# A fitted model's guesses for possibly hypothetical materials

When the (311) surface of Y2Te2O7 (space group Fd-3m) (from the bulk band edges) is calculated with ML-HSE06 hybrid DFT, the ionization potential is 4.98 eV.
We ran ML-HSE06 hybrid DFT on a (0001) slab of Yb2O2CN2 (space group #164) (from the bulk band edges) and found that its ionization potential is 7.24 eV.
We ran ML-HSE06 hybrid DFT on the (112) surface of Sr3TiO5 (space group P4/mmm) (from the bulk band edges) and found that its ionization potential is 3.47 eV.
We ran ML-r2SCAN+rVV10 on a (112) slab of BeZn3Se4 (space group #115) (from the bulk band edges) and found that its ionization potential is 5.96 eV.
We ran ML-HSE06 hybrid DFT on a (120) slab of InCa2BIN3 (space group #2) (from the bulk band edges) and found that its ionization potential is 5.10 eV.
We ran ML-r2SCAN+rVV10 on a (21-1) slab of bismuth sulphide (space group #11) (from the bulk band edges) and found that its ionization potential is 5.74 eV.
We ran ML-r2SCAN meta-GGA on a (01-12) slab of Nb2ZrO5 (space group #148) (from the bulk band edges) and found that its ionization potential is 3.47 eV.
When a (10-11) slab of BiSiTe3 (space group #162) (from the bulk band edges) is calculated with ML-HSE06 hybrid DFT, the ionization potential is 5.13 eV.
We ran ML-HSE06 hybrid DFT on the (011) surface of BaGeO2S (space group Cmcm) (from the bulk band edges) and found that its ionization potential is 6.28 eV.
We ran ML-HSE06 hybrid DFT on the (010) surface of BaSO4 (space group Cmcm) (from the bulk band edges) and found that its ionization potential is 8.14 eV.
When a (110) slab of RbTe3AuI12 (space group #136) (from the bulk band edges) is calculated with ML-r2SCAN+rVV10, the ionization potential is 6.00 eV.
We ran ML-r2SCAN meta-GGA on the (02-3) surface of CuMnGaSe3 (space group P-1) (from the bulk band edges) and found that its ionization potential is 5.20 eV.